ML estimates for materials that may not exist (not first-principles results):

| Crystal | Symmetry | System | Method | Remark | Result |
|---|---|---|---|---|---|
| Fe6Al13 | No. 87 | - | ML-r²SCAN | - | predicted band gap 0.00 eV |
| L21 Co2MnAl (100) with a rhombohedral NaInSe2 (10-14) overlayer | - | - | ML-r2SCAN+rVV10 | this method failed a lab check | work of separation 2.10 J/m² |
| amorphous Mg41Zr30B29 oxide | - | - | ML-r²SCAN | a learned potential made the glass | static dielectric constant 12.7 |
| YInN2 | No. 62 | - | ML-HSE06 | - | predicted band gap 1.89 eV |
| Ta3Sb4 | P-31c | - | ML-HSE06 | - | predicted band gap 0.00 eV |
| orthorhombic Gd3NbO7 (010) with an aragonite-type LaBO3 (101) overlayer | - | - | ML-r2SCAN+rVV10 | this method failed a lab check | work of separation 1.33 J/m² |
| rock-salt KF (100)/hexagonal WSe2 (0001), coincidence cell 2 | - | - | ML-r2SCAN+rVV10 with HSE06 band edges | - | valence offset (film less substrate) -2.94 eV |
| BaLa2ZnO5 | No. 140 | potassium-for-barium substitution, in the growth that favours it most | ML-r2SCAN with HSE06 band edges | further charges may be stable | formation energy with Fermi level in mid gap -0.71 eV |
| Cu (110)/single-layer ZrSe2 contact | - | - | ML-r2SCAN+rVV10 with HSE06 band edges | this method failed a lab check | electron barrier 0.24 eV |
| Al5Ga5Se6S6 | No. 160 | - | ML-r²SCAN | - | predicted band gap 1.74 eV |
| HgZnAs4 | No. 5 | interstitial zinc diffusion, ion charge: 2, path: the easiest | ML-r2SCAN+rVV10 on a learned potential's paths | - | migration barrier 0.60 eV |
| Ge4AlCO2 | No. 194 | (10-12) slab | ML-r²SCAN | - | surface energy 1.05 J/m2 |
| Sr6PtSb2 | No. 189 | (10-10) slab | ML-r2SCAN+rVV10 | - | work function 2.46 eV |
| Li3YIn4 | R-3m | - | ML-r²SCAN | - | predicted band gap 0.00 eV |
| Be3Sb2Pd6RuAu | No. 12 | - | ML-r²SCAN | - | plasma frequency 4.00 eV |
| MgAl2SiP4 | Pmc21 | (120) surface | ML-r2SCAN+rVV10 | - | ionization energy 5.68 eV |
| Cs2MnIn2SnBr12 | No. 17 | - | ML-r2SCAN+rVV10 | - | hole mass 5.1 m_e |
| MgTi4O8 | No. 1 | - | ML-r2SCAN+U | - | energy of formation -3.16 eV/atom |
| Sr3Au | No. 1 | (-1 3 1) slab | an ML model of the study of adsorption in HSE06 (starting from r2SCAN+rVV10's structures) | - | adsorption energy of O by HSE06 -2.39 eV |
| CaPdPt2Si2 | No. 107 | - | ML-r²SCAN | - | shear modulus 42.6 GPa |
| MgZn4Bi | No. 216 | - | ML-rev-vdW-DF2 | - | predicted band gap 0.00 eV |
| HgIr2Se3S | No. 3 | - | ML-r²SCAN | - | static permittivity 18.4 |
| Rh(111) on ZrO2(110) (polar orthorhombic hafnia structure) | - | - | ML-r2SCAN+rVV10 with HSE06 band edges | - | electron barrier 2.63 eV |
| amorphous 66.7SiO2·17.3La2O3·16Y2O3 | - | - | ML-r²SCAN | a learned potential made the glass | predicted gap with tail states 4.57 eV |